Ag2BaSiS4(010) surface (#7) / ML-r²SCAN / ionization potential (IP): 5.40 eV
ZrRu2/AlGaN2(0001) / ML-r²SCAN / interfacial energy σ: 0.55 J m-2
NaLu7Ti6TeC3S6 (#162) / ML-r²SCAN / B_0: 93 GPa
RbK2Bi2InS6 (P-3m1), (0001) surface / ML-r2SCAN+rVV10 / specific surface energy: 0.53 J m-2
Rb2NaRh3F12 (R-3m) / ML-r²SCAN / m_h: 8.7 mₑ
Li3Sb6C29 (#189) / ML-r2SCAN+rVV10 / B_0: 98 GPa
glassy Si18.5Sc12.7Al5.1O63.7 / ML-r²SCAN (remark: a learned potential made the glass) / energy of formation: -3.19 eV/atom
Nb2S3 (P-1), (10-1) surface / ML-r2SCAN+rVV10 / specific surface energy: 0.52 J m-2
SrLaScSnO6 (#4) / ML-DD-r2SCANH / estimated electronic band gap: 7.05 eV
Fe3O3(OH)3·H2O (P1) / ML-r2SCAN+U / m_e*: 10.6 mₑ
W2B/6H-SiC(0001) / ML-r²SCAN / interfacial energy σ: 2.85 J m-2
Ca4Si3Co (#25) / ML-r²SCAN / B_0: 50.2 GPa
CsCuScS3(023) surface (#63) / ML-RPBE / RPBE ΔE_ads(*H): -0.36 eV
Mg2Re(114) surface (#139) / ML-DFT-LDA / WF: 3.67 eV
In2Si2O7(110)/BP(100) interface / ML-r2SCAN+rVV10 with HSE06 band edges / valence-band edge of In2Si2O7 above that of BP: -3.82 eV
Ba2CdNi6Sn3As3 (#1) / ML-r²SCAN / shear elastic modulus: 31.6 GPa